Surrogate-model predictions (not first-principles results)

tetragonal Ag4IrPd (P4/mmm) | ML-DFT (r2SCAN) | Poisson's coefficient ν 0.36
EuRu2Ge2 (I4/mmm) | ML-DFT (r2SCAN) | Poisson's coefficient ν 0.26
tetragonal AgTa3 (P4/mmm) | ML-DFT (r2SCAN) | Poisson's coefficient ν 0.35
hexagonal K3Pt3Si2Bi (P-62m) | ML-DFT (r2SCAN) | Poisson's coefficient ν 0.31
TbRuVO (P4/nmm) | ML-DFT (r2SCAN) | Poisson's coefficient ν 0.32
tetragonal Sn2GaNb5 (I4/mcm) | ML-DFT (r2SCAN) | Poisson's coefficient ν 0.28
LiCaSb (Pnma) | ML-r²SCAN+rVV10 | Poisson's coefficient ν 0.19
monoclinic ZrHf2Ba3Se3S6 (Cm) | ML-r²SCAN+rVV10 | Poisson's coefficient ν 0.27